Surrogate-model predictions

Formula, Space group, Case, Method, Result
wurtzite gallium(III) nitride, -, complex formed by a Be-on-Ga substitution and a K-on-Ga substitution, ML-estimated hybrid DFT (HSE06), E_bind for (Be_{Ga}-K_{Ga})^0 formed from Be_{Ga}^0 + K_{Ga}^0 (positive means attraction) 1.58 eV
diamond cubic Si, Fd-3m, interstitial Cu next to interstitial Cu, surrogate hybrid DFT (HSE06), "E_bind for p-type limit, E_F = E_v (positive means attraction) -0.21 eV"
beta-gallia, No. 12, complex formed by a Li-on-Ga substitution and an O interstitial, ML-estimated hybrid DFT (HSE06), "E_bind for n-type limit, E_F = E_c (positive means attraction) -1.02 eV"
zinc blende ZnTe, -, complex formed by an In-on-Zn substitution and a Ta-on-Zn substitution, surrogate hybrid DFT (HSE06), E_bind for (In_{Zn}-Ta_{Zn})^+1 formed from In_{Zn}^+1 + Ta_{Zn}^0 (positive means attraction) 0.12 eV
h-boron nitride, -, complex formed by a F interstitial and a H interstitial, surrogate hybrid DFT (HSE06), E_bind for (F_{i}-H_{i})^0 formed from F_{i}^-1 + H_{i}^+1 (positive means attraction) 2.54 eV
β-trisilicon tetranitride, -, complex formed by a Sn-on-Si substitution and a Ti-on-Si substitution, ML-estimated hybrid DFT (HSE06), E_bind for (Sn_{Si}-Ti_{Si})^0 formed from Sn_{Si}^0 + Ti_{Si}^0 (positive means attraction) -0.02 eV
α-Al2O3, R-3c, Re on Al's site next to Sb on Al's site, ML-hybrid DFT (HSE06), "E_bind for p-type limit, E_F = E_v (positive means attraction) -3.19 eV"
α-quartz silicon dioxide, -, complex formed by a N-on-O substitution and a Si monovacancy, estimated hybrid DFT (HSE06), E_bind for (N_{O}-V_{Si})^-3 formed from N_{O}^-1 + V_{Si}^-2 (positive means attraction) 1.03 eV
Si2N2O (disilicon dinitride oxide), No. 36, complex formed by a Ga-on-O substitution and a Se-on-O substitution, ML-hybrid DFT (HSE06), E_bind for (Ga_{O}-Se_{O})^+1 formed from Ga_{O}^+1 + Se_{O}^0 (positive means attraction) 0.76 eV
ceria (cerium(IV) oxide), No. 225, complex formed by an As-on-O substitution and a F interstitial, surrogate hybrid DFT (HSE06), E_bind for neutral defects (positive means attraction) 2.09 eV
monoclinic hafnium dioxide, No. 14, complex formed by a Ta-on-Hf substitution and a Ti-on-Hf substitution, surrogate hybrid DFT (HSE06), E_bind for neutral defects (positive means attraction) 1.16 eV
alpha-stannous oxide, No. 129, complex formed by a Nb-on-Sn substitution and a Zr-on-Sn substitution, surrogate hybrid DFT (HSE06), E_bind for neutral defects (positive means attraction) 0.01 eV
monoclinic zirconium oxide, No. 14, complex formed by a S-on-O substitution and a Ti-on-Zr substitution, surrogate hybrid DFT (HSE06), E_bind for neutral defects (positive means attraction) 0.64 eV
α-quartz GeO2, P3121, Cl on O's site next to Mg on Ge's site, ML-predicted hybrid DFT (HSE06), E_bind for (Cl_{O}-Mg_{Ge})^0 formed from Cl_{O}^+1 + Mg_{Ge}^-1 (positive means attraction) 2.01 eV
rutile titania, No. 136, complex formed by a Nb-on-Ti substitution and a Ni interstitial, surrogate hybrid DFT (HSE06), E_bind for (Nb_{Ti}-Ni_{i})^+3 formed from Nb_{Ti}^+1 + Ni_{i}^+2 (positive means attraction) -0.05 eV
zinc-blende GaP, F-43m, Mg on Ga's site next to O on P's site, ML-estimated hybrid DFT (HSE06), E_bind for neutral defects (positive means attraction) 2.76 eV